{"compound": "C6H18Br4P2W", "space_group": "P21/c, no. 14", "method": "ML-r2SCAN+rVV10", "cell volume per atom [Å³/atom]": 12}
{"compound": "Fr2SrCd5Ga2F20", "space_group": "P63mc, no. 186", "method": "ML-r2SCAN + spin-orbit coupling", "E_g (r2SCAN+SOC) [eV]": 4.6}
{"compound": "Mn2Fe3B8Te24F10", "space_group": "Cm, no. 8", "system": "at 300 kelvin", "method": "ML-r2SCAN+U", "lattice thermal conductivity κ_L [W/(m·K)]": 1.3}
{"compound": "Sc5Ir4Zn", "space_group": "P4/mmm, no. 123", "method": "ML-r²SCAN", "Fermi-surface rms average of v_F [×10⁵ m/s]": 5.9}
{"compound": "SrY2Se4", "space_group": "I-42d, no. 122", "method": "ML-r2SCAN+rVV10", "phonon band center [1/cm]": 134}
{"compound": "a-Mo0.56Y0.27B0.17", "method": "ML-r²SCAN", "remark": "a learned potential made the glass", "average distance between bonded atoms [Å]": 2.95}
{"compound": "Tb(SeO3)Br", "space_group": "Pnma, no. 62", "method": "ML-r2SCAN shifted to the HSE06 gap", "Abbe value": 36}
{"compound": "Sc2Cu3Sb4Pd9", "space_group": "P-62m, no. 189", "method": "ML-r²SCAN", "imaginary part of the interband dielectric function at 5 eV": 7.0}
{"compound": "WRh6Pt2", "space_group": "C2/m, no. 12", "method": "ML-r²SCAN", "electrical resistivity times electron MFP [×10⁻¹⁶ Ω m²]": 9}
{"compound": "Zn4TeSeS2", "space_group": "I-42m", "method": "ML-r2SCAN+rVV10 and r2SCAN", "highest longitudinal piezoelectric coefficient g [mV m/N]": 4}
{"compound": "Y6Cr3In6P7", "space_group": "P2/m, no. 10", "method": "ML-r2SCAN+rVV10", "spectral reflectance R(λ) at 650 nm [%]": 47}
{"compound": "tristrontium tellurate (Sr3TeO6)", "space_group": "R-3, no. 148", "method": "ML-r2SCAN+rVV10", "E_coh [eV atom⁻¹]": 5.1}
{"compound": "Al7Zr18N12", "space_group": "Pmma, no. 51", "method": "ML-PBEsol", "net magnetic moment μ [Bohr magnetons per atom]": 0.00}
{"compound": "Tl3NdY2Te6", "space_group": "C2/m, no. 12", "method": "ML-r2SCAN+rVV10 shifted to the HSE06 gap", "photovoltaic efficiency limit of a 0.5 μm film from direct optical transitions [%]": 6}
{"compound": "lutetium vanadate (LuVO4)", "space_group": "I41/amd, no. 141", "system": "Cl_O center, defect formation energy minimized over growth conditions", "method": "ML-r2SCAN with HSE06 band edges", "remark": "further charges may be stable", "defect formation energy ΔH_D,q (q = 0, E_F = E_V) [eV]": 2.2}
{"compound": "CeCr7Co2P16Rh7", "space_group": "I4mm, no. 107", "method": "ML-r²SCAN", "13 component of the elastic stiffness tensor in Voigt notation [GPa]": 97}